Approximate values: calculated results with some random noise added.

Q: What is the approximate r2SCAN meta-GGA binding energy for (B_Si–Pt_Si)¹⁺ formed from B_Si¹⁻ + Pt_Si²⁺ (energy cost of separating the pair) for the complex formed by B on a lattice site and Pt on a lattice site in diamond cubic Si? A: about 0.82 eV.
We report the approximate PBE0 binding energy for (Ti_In–Oᵢ)¹⁺ formed from Ti_In¹⁺ + Oᵢ⁰ (energy cost of separating the pair) for the complex formed by a substitutional Ti impurity at the In site and an O self-interstitial in bixbyite In₂O₃ as about 0.79 eV.
Approximate PBE0 | interstitial F next to interstitial H in monoclinic ZrO2 (P21/c) (remark: F_i–H_i can rearrange into a lower defect; the host may rearrange around F_i(0); F_i can rearrange into a lower defect) | binding energy for (Fᵢ–Hᵢ)¹⁺ formed from Fᵢ⁰ + Hᵢ¹⁺ (energy cost of separating the pair) | 0.1 eV
The approximate HSE06 hybrid DFT binding energy for E_F at midgap (energy cost of separating the pair) for the complex formed by a substitutional C impurity at the O site and a substitutional Nb impurity at the Zr site in monoclinic ZrO₂ is -0.13 eV.
The binding energy for (As_N–V_Ga)¹⁻ formed from As_N⁰ + V_Ga¹⁻ (energy cost of separating the pair) for the complex formed by a substitutional As impurity at the N site and a Ga vacancy in alpha-GaN (remark: As_N–v_Ga can rearrange into a lower defect), according to approximate HSE06 hybrid DFT, is 3.2 eV.
